formula, symmetry, system, theory, γ_surf [J/m2]
Mg4Cd5Ag6Sn3Te18, P21/c, (010) surface, ML-r²SCAN+rVV10, 0.37
Y6PbS3 (10-1), "C2/m, #12", -, ML-DFT-r2SCAN, 0.79